| Compound | Space group | Functional | Birefringence value (Δn) at λ = 589 nm |
|---|---|---|---|
| KTlCaCl6 (potassium thallium calcium chloride) | P-31c, no. 163 | ML-r²SCAN shifted to the HSE06 gap + SOC | 0.0225 |
| Si5H2Cl2N4 | P212121 | ML-r²SCAN+rVV10 shifted to the HSE06 gap | 0.067 |
| Ge34 H28 O16 | P-1, no. 2 | ML-r²SCAN+rVV10 shifted to the HSE06 gap | 0.229 |
| FrKU2O7 (francium potassium uranium oxide) | P4/mmm, no. 123 | ML-r²SCAN shifted to the HSE06 gap + SOC | 0.027 |
| Ba10NiZn4W5O30 | C2/m | ML-r²SCAN shifted to the HSE06 gap | 0.0174 |
| Zn2PbUS6 (zinc lead uranium sulfide) | R3, no. 146 | ML-r²SCAN+rVV10 shifted to the HSE06 gap | 0.185 |
| As2 Bi2 O5 S1 | P-1, no. 2 | ML-r²SCAN shifted to the HSE06 gap | 0.187 |
| LaAgMgP2 (lanthanum silver magnesium phosphide) | P3m1, no. 156 | ML-r²SCAN shifted to the HSE06 gap | 0.155 |
| CsKAgSb | P21/m | ML-r²SCAN+rVV10 shifted to the HSE06 gap | 1.08 |
| C8H10N4OS2 | P21 | ML-r²SCAN+rVV10 shifted to the HSE06 gap | 0.40 |
| Rb2VI2Cl4 | I4/mmm | ML-r²SCAN+U+rVV10 shifted to the HSE06 gap | 0.54 |
| YAuO2 | Pnma | ML-r²SCAN shifted to the HSE06 gap | 0.175 |
| Cs2K2OsO4 (cesium potassium osmium oxide) | C2/m, no. 12 | ML-r²SCAN shifted to the HSE06 gap | 0.247 |
| LaMg2MnH8 (lanthanum magnesium manganese hydride) | P1, no. 1 | ML-r²SCAN shifted to the HSE06 gap | 0.122 |
| Ba1 Ga1 O5 Sc1 Sr1 | Pnma, no. 62 | ML-r²SCAN shifted to the HSE06 gap | 0.0224 |
| Ca2TiO4 (calcium titanium oxide) | I4/mmm, no. 139 | ML-r²SCAN shifted to the HSE06 gap | 0.040 |